Rough figures, taken from calculations and perturbed at random.

Note on As replacing Ge or Si at the interface between Si₀.₅Ge₀.₅ and the Si(111) substrate (1.95×10¹⁴ per cm²) (remark: the alloy is an ordered stand-in): relative energy (Si site in the 2nd Si atomic layer vs. main interface site) with approximate DFT-r2SCAN is 0.1 eV.
The approximate DFT-HSE06 prediction for the E_rel (Al site, In₀.₅Al₀.₅P interior, main interface site = 0) of B replacing Al, Ga or In at the interface of In₀.₅Al₀.₅P grown on (001) In₀.₅Ga₀.₅P (1.55×10¹⁴ per cm²) is 0.1 eV.
The approximate DFT-HSE06 functional places the energy of an interstitial in bulk Si₀.₅Ge₀.₅ relative to the main interface site for the sodium interstitial defect at the interface formed by Si₀.₅Ge₀.₅ on the (001) face of germanium (1.55×10¹⁴ per cm²) (remark: the alloy is an ordered stand-in) at 0.1 eV.
In approximate DFT-r2SCAN, the relative energy (Ge site in the 2nd Ge atomic layer vs. main interface site) associated with Zn in place of Ge or Si at the interface of Ge on Si(111) (1.95×10¹⁴ per cm²) is about 0.0 eV.
Checked the approximate DFT-HSE06 E(Si site, 3rd atomic layer of Si) − E(main interface site) for antimony occupying the silicon site at the interface of GaP grown on (001)-oriented silicon (1.69×10¹⁴ per cm²) and got about 0.1 eV.
The table lists the approximate DFT-r2SCAN E(Si site, 3rd atomic layer of Si) − E(main interface site) for nitrogen occupying the silicon site at the interface of GaP grown on (001)-oriented silicon (1.69×10¹⁴ per cm²) (remark: another sort of site lies lower) as about 0.69 eV.
In this work, the relative energy (Ga site in the 2nd atomic layer of GaAs vs. main interface site) for B in place of Al or Ga at the interface of AlAs on GaAs(001) (1.56×10¹⁴ per cm²) at the approximate DFT-HSE06 level is 0.06 eV.
We report the approximate DFT-r2SCAN relative energy (Si site in the 2nd Si atomic layer vs. main interface site) for Tl in place of Ge or Si at the interface of Ge on Si(111) (1.95×10¹⁴ per cm²) as about 0.3 eV.
Within the approximate DFT-r2SCAN approximation, the E_rel (In site, In₀.₅Ga₀.₅As interior, main interface site = 0) for Cd replacing Al, Ga or In at the interface of In₀.₅Al₀.₅As grown on (001) In₀.₅Ga₀.₅As (1.44×10¹⁴ per cm²) takes the value about 0.1 eV.
Estimated relative energy E_rel at the germanium site in the 1st atomic plane of Si₀.₅Ge₀.₅ (main interface site taken as zero) for S replacing Ge or Si at the interface between Si₀.₅Ge₀.₅ and the Si(110) substrate (1.19×10¹⁴ per cm²) (remark: the alloy is an ordered stand-in) (approximate DFT-r2SCAN): 0.0 eV.
The approximate DFT-r2SCAN number for the relative energy E_rel at the silicon site in the 1st atomic plane of Si₀.₇₅Ge₀.₂₅ (main interface site taken as zero) of Tl replacing Ge or Si at the interface between Si₀.₇₅Ge₀.₂₅ and the Si(110) substrate (1.19×10¹⁴ per cm²) (remark: the alloy is an ordered stand-in) is -0.1 eV.
The approximate DFT-HSE06 result for the energy of the interstitial configuration in the interior of silicon, measured from the primary interface site of O as an interstitial at the interface of Ge on Si(001) (1.69×10¹⁴ per cm²) (remark: a nearly equal site gives another shift) is 0.1 eV.
According to approximate DFT-r2SCAN, the energy with respect to the main interfacial site when replacing Ge in the first atomic layer of germanium for substitutional In on Ge or Si sites at the Ge/Si(110) interface (1.59×10¹⁴ per cm²) equals 0.07 eV.
If approximate DFT-HSE06 is used for Cd incorporated on Ga or In sites at the In₀.₅Ga₀.₅P/GaAs(001) heterojunction interface (1.56×10¹⁴ per cm²), the resulting E_rel (Ga site, In₀.₅Ga₀.₅P interior, main interface site = 0) is 0.17 eV.
For a system consisting of nitrogen occupying the silicon site at the interface of GaP grown on (001)-oriented silicon (1.69×10¹⁴ per cm²) (remark: another sort of site lies lower), the approximate DFT-HSE06 relative energy (Si site in the 2nd Si atomic layer vs. main interface site) is 0.01 eV.
Here the relative energy when replacing Ge in the 4th Ge atomic layer (main interface site taken as zero) for sulfur occupying the germanium site at the interface of GaAs grown on (110)-oriented germanium (1.46×10¹⁴ per cm²) (remark: another sort of site lies lower) is given by approximate DFT-r2SCAN as about 0.6 eV.
For Ge incorporated on Ga or In sites at the In₀.₅Ga₀.₅As/InP(001) heterojunction interface (1.43×10¹⁴ per cm²), the E_rel (In site, In₀.₅Ga₀.₅As interior, main interface site = 0) expected from approximate DFT-r2SCAN is -0.1 eV.
At the approximate DFT-HSE06 level, the E_rel (Ga site, GaAs interior, main interface site = 0) for B in place of Ga or In at the interface of In0.25Ga0.75As on GaAs(001) (1.56×10¹⁴ per cm²) is about 0.1 eV.
